Predictions of a model fitted to DFT for possibly hypothetical materials

[ML-DFT (r2SCAN)] crystalline OsW/a-Al2O3 gate stack (remark: a learned potential made the glass): rigid work of separation = 2.39 J m-2
[ML-DFT (r2SCAN)] crystalline ZrC/a-ZrO2 gate stack, with 7 O/nm² at the interface (remark: a learned potential made the glass): rigid work of separation = 2.84 J m-2
[ML-DFT (r2SCAN)] V3Al on amorphous ZrO2 (remark: a learned potential made the glass): rigid work of separation = 2.94 J m-2
[ML-DFT (r2SCAN)] Sr3Co/a-ZrO2 gate stack (remark: a learned potential made the glass): rigid work of separation = 2.93 J m-2
[ML-DFT (r2SCAN)] Ta3Zr/a-ZrO2 gate stack (remark: a learned potential made the glass): rigid work of separation = 3.82 J m-2
[ML-DFT (r2SCAN)] AgMo/a-HfO2 gate stack (remark: a learned potential made the glass): rigid work of separation = 0.81 J m-2
[ML-DFT (r2SCAN)] crystalline Mo3NbC4/a-HfO2 gate stack, with 4.5 O/nm² at the interface (remark: a learned potential made the glass): rigid work of separation = 2.89 J m-2
[ML-DFT (r2SCAN)] Ti/a-SiO2 gate stack (remark: a learned potential made the glass): rigid work of separation = 3.48 J m-2
[ML-DFT (r2SCAN)] crystalline Ti3Ta/a-HfSiO4 gate stack, with 7 O/nm² at the interface (remark: a learned potential made the glass): rigid work of separation = 1.94 J m-2
[ML-DFT (r2SCAN)] crystalline W3RuC4/a-HfO2 gate stack (remark: a learned potential made the glass): rigid work of separation = 1.64 J m-2
[ML-DFT (r2SCAN)] crystalline TaTiN2/a-SiO2 gate stack (remark: a learned potential made the glass): rigid work of separation = 0.42 J m-2
[ML-DFT (r2SCAN)] Mn3W/a-HfO2 gate stack (remark: a learned potential made the glass): rigid work of separation = 2.89 J m-2
[ML-DFT (r2SCAN)] TaSi/a-ZrO2 gate stack (remark: a learned potential made the glass): rigid work of separation = 1.97 J m-2
[ML-DFT (r2SCAN)] Zn3W/a-ZrO2 gate stack (remark: a learned potential made the glass): rigid work of separation = 1.04 J m-2
[ML-DFT (r2SCAN)] AuY/a-HfSiO4 gate stack (remark: a learned potential made the glass): rigid work of separation = 2.08 J m-2
[ML-DFT (r2SCAN)] Sr3Nb/a-ZrO2 gate stack (remark: a learned potential made the glass): rigid work of separation = 3.17 J m-2
[ML-DFT (r2SCAN)] NiTa on amorphous Al2O3 with 4.5 O/nm² between them (remark: a learned potential made the glass): rigid work of separation = 2.43 J m-2
[ML-DFT (r2SCAN)] largely disordered Ba3Zn/a-HfSiO4 gate stack, with 4.5 O/nm² at the interface (remark: a learned potential made the glass): rigid work of separation = 2.51 J m-2
[ML-DFT (r2SCAN)] crystalline Rh3Nb on amorphous ZrO2 (remark: a learned potential made the glass): rigid work of separation = 2.95 J m-2
[ML-DFT (r2SCAN)] crystalline Rh3Hf on amorphous Al2O3 with 2 O/nm² between them (remark: a learned potential made the glass): rigid work of separation = 2.92 J m-2
[ML-DFT (r2SCAN)] crystalline Ta3AlC4/a-ZrO2 gate stack, with 7 O/nm² at the interface (remark: a learned potential made the glass): rigid work of separation = 2.94 J m-2
[ML-DFT (r2SCAN)] crystalline HfV/a-HfO2 gate stack, with 4.5 O/nm² at the interface (remark: a learned potential made the glass): rigid work of separation = 3.48 J m-2
[ML-DFT (r2SCAN)] WSc on amorphous SiO2 (remark: a learned potential made the glass): rigid work of separation = 3.27 J m-2
[ML-DFT (r2SCAN)] BiTi/a-ZrO2 gate stack (remark: a learned potential made the glass): rigid work of separation = 1.41 J m-2